Rough figures, taken from calculations and perturbed at random

Task: estimate the approximate HSE06 result for the silicon vacancy (V$_\text{Si}$) in 4H-SiC [P6$_3$mc] (remark: v_Si can rearrange into a lower defect).
Answer: (2-/3-) triple acceptor level above the valence band 2.61 eV

Q: What does approximate HSE06 give for Hf on La's site next to Sr on La's site in hexagonal La2O3 [P-3m1]?
A: The pairing energy (energy cost of separating the pair) for Hf$_\text{La}^{+}$ + Sr$_\text{La}^{-}$ -> (Hf$_\text{La}$-Sr$_\text{La}$)$^{0}$ is 0.2 eV.

Q: What does approximate r2SCAN give for Ge$_\text{i}$ diffusion in tetragonal SnO (q=+2)?
A: The migration energy in the (0 0 1) plane is 0.65 eV.

Task: estimate the approximate HSE06 result for the silicon-zirconium pair (Si$_\text{Ga}$–Zr$_\text{Ga}$) in beta-Ga$_2$O$_3$ [C2/m].
Answer: pairing energy (energy cost of separating the pair) for Fermi level at the host's own trapped hole's level -0.06 eV

Task: estimate the approximate HSE06 result for the nitrogen-platinum pair (N$_\text{Si}$–Pt$_\text{Si}$) in Si.
Answer: pairing energy (energy cost of separating the pair) for N$_\text{Si}^{+}$ + Pt$_\text{Si}^{0}$ -> (N$_\text{Si}$-Pt$_\text{Si}$)$^{+}$ 1.59 eV

Q: What does approximate HSE06 give for B on Al's site next to C on N's site in wurtzite AlN [P63mc]?
A: The (2+/0) transition level above the valence band is 1.03 eV.

Q: What does approximate HSE06 give for the tin-vacancy pair (Sn$_\text{Ga}$–V$_\text{Ga}$) in GaN?
A: The (0/-) acceptor level above the valence band is 1.24 eV.

Task: estimate the approximate r2SCAN result for Ar$_\text{i}$ diffusion in monoclinic ZrO$_2$ (q=0).
Answer: migration energy in the (1 0 0) plane 2 eV

Q: What does approximate HSE06 give for the tin-hydrogen pair (Sn$_\text{Zn}$–H$_\text{i}$) in ZnO?
A: The pairing energy (energy cost of separating the pair) for Fermi level at the conduction band minimum is 0.96 eV.

Task: estimate the approximate HSE06 result for the aluminum-vacancy pair (Al$_\text{Si}$–V$_\text{N}$) in beta-Si$_3$N$_4$ [P6$_3$/m].
Answer: pairing energy (energy cost of separating the pair) for Fermi level at the conduction band minimum -1.18 eV

Q: What does approximate HSE06 give for the tungsten-zinc pair (W$_\text{In}$–Zn$_\text{Ga}$) in ZnGaInO$_4$ [P2/m] (an ordered alloy)?
A: The pairing energy (energy cost of separating the pair) for neutral pair from neutral constituents is 2.5 eV.

Task: estimate the approximate r2SCAN result for the niobium–vacancy pair moving on the tantalum sublattice in bcc Ta.
Answer: energy barrier for three-dimensional migration 0.77 eV